Neural-network predictions for possibly hypothetical materials

Task: estimate the ML-r²SCAN+rVV10 result for the Ta-terminated TaB2 (0001)–Fe (110) interface (remark: this method failed a lab check).
Answer: W_sep 5.4 J m-2

Task: estimate the ML-r²SCAN+rVV10 result for Cr(110) on S-ended Ti2SC(0001) (211 MAX structure) (remark: this method failed a lab check).
Answer: W_sep 3.0 J m-2

Task: estimate the ML-r²SCAN+rVV10 result for Ag(001) on ReB2(11−20) (rhenium diboride structure) (remark: this method failed a lab check).
Answer: W_sep 2.8 J m-2

Task: estimate the ML-r²SCAN+rVV10 result for the TaSi2 (11−21)–Ag (111) interface (remark: this method failed a lab check).
Answer: W_sep 2.2 J m-2

Task: estimate the ML-r²SCAN+rVV10 result for the MgAl2O4 (001)–Sb (0001) interface (remark: this method failed a lab check).
Answer: W_sep 0.3 J m-2

Q: What does ML-r²SCAN+rVV10 give for Cu3Au(111) on ZrSiO4(101) (zircon structure) (remark: this method failed a lab check)?
A: The W_sep is 1.0 J m-2.

Q: What does ML-r²SCAN+rVV10 give for the Ta3N5 (110)–In (101) interface (remark: this method failed a lab check)?
A: The W_sep is 0.9 J m-2.

Q: What does ML-r²SCAN+rVV10 give for the Na2O (110)–Fe (110) interface (remark: this method failed a lab check)?
A: The W_sep is 1.5 J m-2.